## InCuI2Br2 [#1], 300 K
ML-r2SCAN+rVV10 results
lattice thermal conductivity without isotope scattering: 0.7 W m-1 K-1

## TiPdSr2O6 [#225], neutral V(O) center, O-rich
ML-r2SCAN+rVV10 results
ΔEf: 2.2 eV

## ordered Ga4Fe21Si1.5Ge3.5 [#6]
ML-r2SCAN meta-GGA results
shear elastic modulus: 63 GPa

## ZrHg4Ag [#174], (21-31) facet
ML-r2SCAN meta-GGA results
E_surf: 0.6 J m⁻²